Formula & Space group & Method & Result \\
\hline
CaSn(AsO$_4$)$_2$ & #12 & ML-r²SCAN & m$_h$ 2.37 m_e \\
Rb2PoTe2S & P-1 & ML-r2SCAN+rVV10 & CBM effective mass 0.42 m_e \\
HfCrAl & Imma & ML-r²SCAN & intrinsic resistivity at 300 K 57 micro-ohm cm \\
LaK$_2$AlSe$_4$ & #82 & ML-r²SCAN & electronic part of the relative permittivity at the r²SCAN level 4.68 \\